Surrogate-model predictions

Q: What does surrogate r²SCAN+rVV10 give for orthorhombic FeP2 (010) covered by trigonal GaPO4 (10-12)?
A: The work of separation is 1.32 J/m².

Q: What does surrogate r²SCAN+rVV10 give for P-31c Ti3O(0001) on P21/m TiS3(001) (remark: this method failed a lab check: work of separation)?
A: The work of separation is 4.77 J/m².

Q: What does surrogate r²SCAN+rVV10 give for tetragonal CoPt (001) covered by monoclinic TaAs2 (20-1)?
A: The work of separation is 3.32 J/m².

Q: What does surrogate r²SCAN+rVV10 give for P63/mmc NiSb(0001) on P63/mcm Hf5Si3(0001)?
A: The work of separation is 4.1 J/m².

Q: What does surrogate r²SCAN+rVV10 give for cubic AlP (110) covered by cubic Laves phase HfMo2 (110) (remark: this method failed a lab check: work of separation)?
A: The work of separation is 3.47 J/m².

Q: What does surrogate r²SCAN+rVV10 give for Au (001) bonded to W5Si3 (101) (remark: this method has passed no lab check, and failed one on pairs that react)?
A: The work of separation is 3.05 J/m².

Task: estimate the surrogate r²SCAN+rVV10 result for Pmn21 WTe2(001) on Pmn21 Cu2ZnSiS4(010) (remark: this method failed a lab check: work of separation).
Answer: work of separation 0.42 J/m²

Task: estimate the surrogate r²SCAN+rVV10 result for cubic Ca (111) covered by cubic NdB6 (111).
Answer: work of separation 1.5 J/m²

Q: What does surrogate r²SCAN+rVV10 give for hexagonal Ti2AlC (0001) covered by cubic LuS (100)?
A: The work of separation is 2.47 J/m².

Q: What does surrogate r²SCAN+rVV10 give for orthorhombic perovskite SrRuO3 (010) covered by tetragonal ZrSiSe (001)?
A: The work of separation is 0.78 J/m².

Q: What does surrogate r²SCAN+rVV10 give for CdI2-type PdTe2 (0001) covered by cubic ScAl3 (100)?
A: The work of separation is 1.55 J/m².

Task: estimate the surrogate r²SCAN+rVV10 result for hexagonal LaZn5 (0001) covered by cubic ScPd3 (111).
Answer: work of separation 3.4 J/m²